Q: What does ML-DFT-r2SCAN give for FrGa3Se2O6F6 (#15)?
A: The highest phonon frequency is 886 cm-1.

Q: What does ML-DFT-r2SCAN give for SnF2 (#60)?
A: The highest phonon frequency is 493 cm-1.

Task: estimate the ML-DFT-r2SCAN result for Mg2Ge2As3P (#5).
Answer: highest phonon frequency 375 cm-1

Task: estimate the ML-DFT-r2SCAN result for YAgZnF6 (P3).
Answer: highest phonon frequency 492 cm-1

Q: What does ML-DFT-r2SCAN give for V8ScY7O32 (#82)?
A: The highest phonon frequency is 941 cm-1.

Task: estimate the ML-r²SCAN+rVV10 result for GeF4 (#221).
Answer: highest phonon frequency 820 cm-1

Task: estimate the ML-DFT-r2SCAN result for BeSc2B4O10 (P21/c).
Answer: highest phonon frequency 1318 cm-1

Task: estimate the ML-DFT-r2SCAN result for KAsO3 (P-1).
Answer: highest phonon frequency 982 cm-1

Task: estimate the ML-DFT-r2SCAN result for Al5SmO9 (#14).
Answer: highest phonon frequency 943 cm-1

Q: What does ML-DFT-r2SCAN give for Ti3Zn (P63/mmc)?
A: The highest phonon frequency is 297 cm-1.

Task: estimate the ML-r²SCAN+rVV10 result for BaSeS2 (#113).
Answer: highest phonon frequency 388 cm-1

Task: estimate the ML-DFT-r2SCAN result for Al4CaBa2K4 (#99).
Answer: highest phonon frequency 291 cm-1